Estimates for ideal, clean interfaces

Calculations on C2/c NdB3O6(10-1) on P4/nmm SmSF(001) with estimated r²SCAN+rVV10 yield a work of separation per unit area of 0.55 J/m^2.
With estimated r²SCAN+rVV10, we obtain for Pm-3m ScPt3(100) on F-43m CdTe(100) (remark: this method failed a lab check: work of separation) a work of separation per unit area of 1.99 J/m^2.
Calculations on a film of NbSe3(10-1) on Pt2Si3(0001) with estimated r²SCAN+rVV10 yield a work of separation per unit area of 0.82 J/m^2.
With estimated r²SCAN+rVV10, we obtain for In(101) in contact with YVO4(110) (zircon structure) (remark: this method failed a lab check: a work of adhesion's change between two substrates) an interface separation energy of 0.45 J/m^2.
Calculations on P-4m2 InGaP2(100) [zincblende (110)] on Fm-3m PbTe(110) with estimated r²SCAN+rVV10 yield a work of separation per unit area of 0.47 J/m^2.
Calculations on a film of Ni(111) on CdCl2(0001) with estimated r²SCAN+rVV10 (remark: this method failed a lab check: work of separation) yield a work of separation per unit area of 0.38 J/m^2.
With estimated r²SCAN+rVV10, we obtain for a film of AlP(111)A on RbLaSe2(0001) a work of separation per unit area of 0.21 J/m^2.
With estimated r²SCAN+rVV10, we obtain for a film of CoGa(110) on OsP2(010) (remark: this method failed a lab check: work of separation) a work of separation per unit area of 2.87 J/m^2.
Calculations on a film of HfSi(110) on cubic ZnS(110) with estimated r²SCAN+rVV10 (remark: this method failed a lab check: work of separation) yield a work of separation per unit area of 1.35 J/m^2.
With estimated r²SCAN+rVV10, we obtain for a film of Cr5B3(112) on Ag3PS4(010) (remark: this method failed a lab check: work of separation) a work of separation per unit area of 3.03 J/m^2.
Calculations on a film of Pt6Si5(001) on Ag(110) with estimated r²SCAN+rVV10 yield a work of separation per unit area of 2.26 J/m^2.
Calculations on Cr(110) in contact with BaF2(111) (fluorite structure) with estimated r²SCAN+rVV10 (remark: this method failed a lab check: a work of adhesion's change between two substrates) yield an interface separation energy of 0.67 J/m^2.
With estimated r²SCAN+rVV10, we obtain for a film of ScNi2(111) on cubic CuI(110) (remark: this method failed a lab check: work of separation) a work of separation per unit area of 1.8 J/m^2.
With estimated r²SCAN+rVV10, we obtain for a film of YSb(100) on Ta(100) a work of separation per unit area of 2.07 J/m^2.
With estimated r²SCAN+rVV10, we obtain for a film of InGaAs2(100) [zincblende (110)] on Sr2SnS4(100) a work of separation per unit area of 0.58 J/m^2.
Calculations on a film of Pt(111) on CsO(010) with estimated r²SCAN+rVV10 (remark: this method failed a lab check: work of separation) yield a work of separation per unit area of 0.93 J/m^2.
With estimated r²SCAN+rVV10, we obtain for a film of YAg(110) on HoMg(100) a work of separation per unit area of 1.99 J/m^2.
Calculations on P63/mmc Be(0001) on Fm-3m HoS(100) with estimated r²SCAN+rVV10 yield a work of separation per unit area of 1.59 J/m^2.
Calculations on a film of ErMg(111) on PtIn2(110) with estimated r²SCAN+rVV10 yield a work of separation per unit area of 2.72 J/m^2.
With estimated r²SCAN+rVV10, we obtain for a film of ZrTe(11-20) on KLaO2(0001) (remark: this method failed a lab check: work of separation) a work of separation per unit area of 0.31 J/m^2.
Calculations on Fm-3m Co(111) on Fm-3m PbS(100) with estimated r²SCAN+rVV10 (remark: this method failed a lab check: work of separation) yield a work of separation per unit area of 1.86 J/m^2.
Calculations on a film of Tl(0001) on Ti8C5(0001) with estimated r²SCAN+rVV10 yield a work of separation per unit area of 2.43 J/m^2.
Calculations on a film of ZrTe2(0001) on KInTe2(110) with estimated r²SCAN+rVV10 (remark: this method failed a lab check: work of separation) yield a work of separation per unit area of 0.23 J/m^2.
Calculations on a film of HfW2(100) on YB2(11-20) with estimated r²SCAN+rVV10 yield a work of separation per unit area of 3.94 J/m^2.